Zr$_2$Sc$_4$O (space group I4/mmm) was studied in ML-r²SCAN+rVV10, where its shear modulus G equals 45.4 GPa.
SiC (100) [F-43m] covered by rhombohedral Ni$_3$Se$_2$ (01-12) was studied in ML-r²SCAN+rVV10 with HSE06 band edges (remark: this method failed a lab check), where its n-type Schottky barrier equals 0.60 eV.
Within ML-revTPSS, CuIr$_4$Ta$_3$ (space group Pmmm) is found to have a predicted energy band gap of 0.00 eV.
Within an ML model of a dielectric-dependent hybrid + SOC, the CaTiO$_3$/NaSbO$_3$ interface grown on SrTiO$_3$(001) (remark: this method failed a lab check) is found to have a conduction-band offset (second layer minus the first layer) of -1.43 eV.
The (10-14) surface of Mg4TeSe2S (space group R3) (from the bulk band edges) was studied in ML-HSE, where its VBM depth below vacuum equals 6.39 eV.
Within ML-r²SCAN+rVV10 with HSE06 band edges, P2/c GdTaO4(001) on Fm-3m BaF2(110), fit 2 (remark: 4f levels left out) is found to have a valence-band offset (film minus the substrate) of 1.85 eV.
Within ML-r²SCAN+rVV10 with HSE06 band edges, the rhombohedral YOF (0001)/trigonal CaMg$_2$As$_2$ (0001) heterojunction is found to have a valence-band offset (film minus the substrate) of -4.68 eV.
YGa on GaP(001) was studied in ML-r²SCAN with HSE06 band edges (remark: this method failed a lab check), where its n-type Schottky barrier equals 0.91 eV.
Cr$_3$V$_2$TlSrS$_9$ (space group Cm) was studied in ML-r²SCAN and r²SCAN+rVV10, where its static dielectric constant κ equals 20.5.
Within ML-r²SCAN with HSE06 band edges, AlGaN$_2$ (0001) covered by Er$_2$Pt (remark: this method failed a lab check; 4f levels left out) is found to have an n-type Schottky barrier of 1.20 eV.
Within ML-r²SCAN+U+rVV10, Co$_2$Ca$_2$Cl$_3$F$_9$ (space group P2/m) is found to have a predicted energy band gap of 0.21 eV.
the In$_{0.8125}$Al$_{0.1875}$As$_{0.0625}$P$_{0.9375}$/In$_{0.75}$Ga$_{0.25}$As interface grown on InP(001) was studied in ML-HSE06 + SOC (remark: this method failed a lab check), where its conduction-band offset (second layer minus the first layer) equals -0.65 eV.
Within ML-r²SCAN, Cr$_{11}$VTa$_4$Ti$_2$ (space group P-3m1) is found to have a shear modulus G of 94 GPa.
CsGdMnTe3 (space group Cmcm) was studied in ML-HSE, where its optical permittivity ε$_{opt}$ equals 5.76.
triclinic Te$_3$SeO$_8$ (001) covered by cubic TaC (100) was studied in ML-r²SCAN+rVV10 with HSE06 band edges (remark: this method failed a lab check), where its n-type Schottky barrier equals 0.70 eV.
orthorhombic PbZrO$_3$ (001) covered by hexagonal MoN (10-10) was studied in ML-r²SCAN+rVV10 with HSE06 band edges (remark: this method failed a lab check), where its n-type Schottky barrier equals 0.52 eV.